To the reader: each result here is what a machine-learned model estimates the named functional would give, not a calculation or measurement. Some random noise has been added.

Here the pair binding energy for the nearest-neighbour pair of a single Ru interstitial and an interstitial C atom in fluorite CeO2 (remark: all defects neutral) is given by surrogate HSE06 as 2.7 eV.
With exchange and correlation described by surrogate HSE06, the defect-pair binding energy for the 1NN complex of O at a site normally held by As with a single Ni atom replacing Ga in InGaAs2 (P-4m2) (remark: all defects neutral) is about 0.6 eV.
The surrogate HSE06 result for the neutral-pair binding energy of zinc-blende CdTe containing Cl substituting for Te and Na substituting for Cd as nearest neighbours is 1.9 eV.
As for a single Ni interstitial next to an interstitial N atom in GaN (P63mc), the binding energy (energy released when two neutral defects form a neutral pair) with surrogate HSE06 comes out at 3.5 eV.
The neutral-pair binding energy (positive when the pair is more stable than its separate neutral parts) that surrogate HSE06 assigns to the Te monovacancy immediately neighbouring an adsorbed F atom in monolayer MoTe2 is 2.78 eV.
Density functional theory with surrogate HSE06 puts the binding energy (cost of moving the two defects far apart, all species neutral) for interstitial Co and Sc on the Ga sublattice on neighbouring sites in In0.5Ga0.5As, with In and Ga in alternate (001) planes (the real alloy is mostly random) at 0.8 eV.
